an ML model of a dielectric-dependent hybrid + SOC gives the β-Al0.5In0.25Ga1.25O3/β-AlIn0.5Ga0.5O3 heterojunction, strained to β-Ga2O3 (010) (remark: this method failed a lab check) a conduction band discontinuity ΔEc (positive if higher in the second layer) of -0.19 eV.